Machine-learning estimates, not calculations

cubic Co(100) on a tetragonal Sr₄P₂O(001) substrate / ML-estimated r2SCAN+rVV10 (remark: this method failed a lab check: work of separation) / work of separation 1.46 J/m²
cubic Mo(110) on a rhombohedral YI₃(0001) substrate / ML-estimated r2SCAN+rVV10 (remark: this method failed a lab check: work of separation) / work of separation 0.53 J/m²
cubic RbF(100) on a cubic Li₂S(110) substrate / ML-estimated r2SCAN+rVV10 / work of separation 0.48 J/m²
cubic HoTl(110) on a cubic KBr(110) substrate / ML-estimated r2SCAN+rVV10 (remark: this method failed a lab check: work of separation) / work of separation 0.55 J/m²
film of K(110) on PtSi(011) / ML-estimated r2SCAN+rVV10 (remark: this method has passed no lab check, and failed one on pairs that react) / work of separation 1.44 J/m²
Pm-3m PaIr3(100) on Pm-3m HoRh(100) / ML-estimated r2SCAN+rVV10 / work of separation 4.81 J/m²
P-6m2 WN(10-12) on P-43m Cu3TaSe4(100) / ML-estimated r2SCAN+rVV10 (remark: this method failed a lab check: work of separation) / work of separation 1.6 J/m²
monoclinic Nb₂Se(100) on a trigonal NiTe₂(0001) substrate / ML-estimated r2SCAN+rVV10 / work of separation 1.21 J/m²
Pm-3m LaCd(100) on Fm-3m Cu(100) / ML-estimated r2SCAN+rVV10 / work of separation 2.44 J/m²
cubic HfB₁₂(100) on a cubic Nb₃Al₂C(100) substrate / ML-estimated r2SCAN+rVV10 / work of separation 4.38 J/m²
K(110) on HfO2(−111) (baddeleyite structure) / ML-estimated r2SCAN+rVV10 (remark: this method failed a lab check: a work of adhesion's change between two substrates) / work of separation 0.64 J/m²
film of CoAl(110) on diamond-type C(110) / ML-estimated r2SCAN+rVV10 (remark: this method failed its lab check) / work of separation 4.72 J/m²
Ca(111) on TiSi(110) (FeB structure) / ML-estimated r2SCAN+rVV10 (remark: this method has passed no lab check, and failed one on pairs that react) / work of separation 1.85 J/m²
orthorhombic BaBr₂(001) on a rhombohedral Ga₂O₃(0001) substrate / ML-estimated r2SCAN+rVV10 / work of separation 1.01 J/m²
hexagonal Pd₂Si(11-21) on a cubic Xe(110) substrate / ML-estimated r2SCAN+rVV10 (remark: this method failed a lab check: work of separation) / work of separation 0.27 J/m²
tetragonal BaS₃(001) on a cubic AgSbF₆(100) substrate / ML-estimated r2SCAN+rVV10 / work of separation 0.42 J/m²